ML-r2SCAN+rVV10 with HSE06 band edges predicts that monolayer WSSe (S side down)/Rh (100) (remark: this method failed a lab check) has an n-type Schottky barrier height of 0.80 eV.

ML-PBEsol gives tetragonal CrAu2 in I4/mmm an electron-phonon resistivity at 300 K of 9.2 micro-ohm cm.

ML-r²SCAN gives a (102)-oriented orthorhombic HgRuSbAs surface in P212121 a surface energy of 0.83 J/m2.

ML-r²SCAN predicts that orthorhombic Ca2Sc3SiP9O31 in Pbcn (remark: without LO-TO splitting) has a highest-frequency Γ mode without LO–TO splitting of 1334 cm^-1.

ML-r²SCAN predicts that orthorhombic Sc2ZrPt3 in Cmmm (remark: without LO-TO splitting) has a highest-frequency Γ mode without LO–TO splitting of 237 cm^-1.

ML-PBEsol predicts that a (010)-oriented triclinic Hf3Pa2Ir3O surface in P1 has a surface energy of 1.81 J/m2.

ML-r2SCAN with HSE06 band edges predicts that Mg2La/H-terminated diamond (001) (remark: this method failed a lab check) has an n-type Schottky barrier height of 4.16 eV.

ML-r²SCAN predicts that monoclinic La2MgZn2 in C2/m has an enthalpy of formation of -0.25 eV atom⁻¹.

ML-HSE06 gives Si vacancy in CuSiS in Pnma (remark: further charges may be stable) a transition level ε(0/−1) measured from the VBM of 0.44 eV.

ML-r²SCAN predicts that rhombohedral Ba3U2O8 in R-3m has a conduction-band effective mass of 4.2 mₑ.

ML-r²SCAN predicts that a dilute Ru solute in Au in I-43m has a solution energy E_sol (elemental solute reference) of 1.26 eV.

ML-r²SCAN predicts that a (10-10)-oriented hexagonal Nb3Co13B2 surface in P6/mmm has an oxygen adsorption energy calculated with the r²SCAN functional of -2.13 eV.

ML-r2SCAN+rVV10 gives bilayer AgTe (remark: this method failed a lab check) a separation work of 0.366 J/m2.

an ML model of a learned potential predicts that a-Ga0.12Sb0.09S0.79 has a density (d) of 2.83 g/cm^3.

ML-r2SCAN+rVV10 predicts that cubic SrS (100) covered by trigonal MgAl2C2 (0001) (remark: this method failed a lab check) has an interface separation energy of 0.53 J/m2.

ML-r2SCAN with HSE06's shift predicts that amorphous Si64Al36 oxynitride with 26% N (remark: a learned potential made the glass; this method failed a lab check) has a predicted band gap energy by the Tauc method of 5.63 eV.